Estimates, from a fitted model

ML-estimated a lattice parameter [ångströms]:
Ge12Ru4Tb (Im-3, No. 204) = 8.0
BrNdO4Ru2 (P4/mmm, No. 123) = 4.03
Nd2O5Te (P4/n, No. 85) = 7.6
La3Fe1.92Cu0.08B2N2.9 (I4/mmm, No. 139) = 3.90
BaIn (Pm-3m, No. 221) = 4.44
Nb0.2Ti0.8FeSb (F-43m, No. 216) = 6.4
Ga2Si3 (P4/mbm, No. 127) = 7.7
Zn2H6S3O12 (R3c) = 8.1
Ba2CoMnO6 (Fm-3m, No. 225) = 7.0
BaGa2O4 (Fd-3m, No. 227) = 7.8
CO2Sr (P6_3/mmc, No. 194) = 5.33
SrAsBi2 (I4/mmm) = 4.90
Au3Ba4In20 (Pm-3n, No. 223) = 6.9
AlKO4Ti (P-42_1m, No. 113) = 6.21
B12Nb (Fm-3m, No. 225) = 7.1
Na4Mo21Se25 (R-3c) = 9.7
LuNbS4 (Fm-3m, No. 225) = 7.8
AlTe2Tl (I4/mcm, No. 140) = 8.6
NaIn2CuSe4 (I-42d) = 6.19
Zr2Al0.31Pb0.69C (P6_3/mmc, No. 194) = 3.42
YSmAs2O8 (I41/amd) = 7.1
K2Cd3SiAs4 (I4/mmm) = 5.21
LaSi3 (P6_3/mmc, No. 194) = 5.71
PtYb3 (P6_3/mmc, No. 194) = 7.5